Surrogate-model predictions

ML-estimated r2SCAN+rVV10 gives Pm-3m Sr3BiN(110) on Fm-3m BaF2(110) a work of separation per unit area of 0.72 J/m².

ML-estimated r2SCAN+rVV10 predicts that P63/mmc Sm(0001) on R-3m B13C2(0001) has a work of separation per unit area of 3.72 J/m².

ML-estimated r2SCAN+rVV10 gives Re(0001) bonded to NbO(110) (remark: this method has passed no lab check, and failed one on pairs that react) an interface separation energy of 3.58 J/m².

ML-estimated r2SCAN+rVV10 gives cubic ZrRu(110) on a tetragonal CuInS₂(110) substrate (remark: this method failed a lab check: work of separation) a work of separation per unit area of 2.45 J/m².

ML-estimated r2SCAN+rVV10 predicts that P4132 Mo3Al2C(100) on I-42d SiO2(001) (remark: this method failed a lab check: work of separation) has a work of separation per unit area of 2.51 J/m².

ML-estimated r2SCAN+rVV10 gives cubic HfRu(100) on a D8m V₅Si₃(110) substrate a work of separation per unit area of 5.56 J/m².

ML-estimated r2SCAN+rVV10 predicts that K(110) on Sb2O3(100) (valentinite structure) (remark: this method failed a lab check: a work of adhesion's change between two substrates) has an interface separation energy of 0.51 J/m².

ML-estimated r2SCAN+rVV10 gives P21 HfZrO4(001) [ferroelectric hafnia (100)] on Fm-3m GeTe(110) a work of separation per unit area of 0.45 J/m².